| crystal | functional | remark | electron barrier [eV] |
|---|---|---|---|
| cubic RuAl(110) on tetragonal Ga2AsP(100) [zincblende (110)] | ML-r2SCAN+rVV10 with HSE06 band edges | this method failed a lab check | 0.86 |
| P21/m TaS3(10-2) on P-4m2 InGaSb2(100) [zincblende (110)] | ML-r2SCAN+rVV10 with HSE06 band edges | this method failed a lab check | 0.22 |
| FeB-type ZrGe(110) on tetragonal MgSiAs2(110) | ML-r2SCAN+rVV10 with HSE06 band edges | this method failed a lab check | 0.79 |
| orthorhombic IrSi(101) on cubic InSb(100) | ML-r2SCAN+rVV10 with HSE06 band edges | this method failed a lab check | -0.06 |
| marcasite-type NiSb2(010) on tetragonal K2MgH4(001) | ML-r2SCAN+rVV10 with HSE06 band edges | this method failed a lab check | 3.72 |
| delafossite PtCoO2(0001) on rhombohedral AlF3(10-14) | ML-r2SCAN+rVV10 with HSE06 band edges | this method failed a lab check | 4.13 |
| face-centered cubic Al(100) on orthorhombic Sr2Ge(100) | ML-r2SCAN+rVV10 with HSE06 band edges | this method failed a lab check | 0.45 |
| cubic MgPd(110) on orthorhombic RuGa2(001) | ML-r2SCAN+rVV10 with HSE06 band edges | this method failed a lab check | 0.83 |
| hexagonal AlB2(10-12) on orthorhombic perovskite KNbO3(100) | ML-r2SCAN+rVV10 with HSE06 band edges | this method failed a lab check | 0.01 |
| H-phase Ti2AlN(0001) on orthorhombic GeSe(100) | ML-r2SCAN+rVV10 with HSE06 band edges | this method failed a lab check | 0.22 |
| rhombohedral HgIn(11-20) on rhombohedral InSe(0001) | ML-r2SCAN+rVV10 with HSE06 band edges | this method failed a lab check | -0.31 |
| P-6m2 WC(10-10) on F-43m ZnS(110) | ML-r2SCAN+rVV10 with HSE06 band edges | this method failed a lab check | 1.19 |